Machine-learning estimates for real and hypothetical materials

## AgCd2GaSe4 in Pmn21, neutral Se vacancy, Se-rich
ML-DFT-r2SCAN results
formation energy E_f: 2.5 eV

## Ba2Na2TiAlCdSe8 in Pc, neutral Se vacancy, Se-rich
ML-r2SCAN+rVV10 results
formation energy E_f: 0.2 eV